# Estimates from a network trained on simulations (not first-principles results)

We ran ML-HSE on Mn₃ZnO₁₀ (P1̄) and found that its estimated band gap is 3.0 eV. When a TaC (100) contact to ML BiOCl is calculated with ML-r²SCAN+rVV10, the unrelaxed work of separation is 0.5 J/m².